Surrogate-model predictions

SiC (space group F-43m), -1 state of vacancy-assisted F on C sites (with V_C), 3C by ML-estimated r2SCAN → activation energy for migration 4.2 eV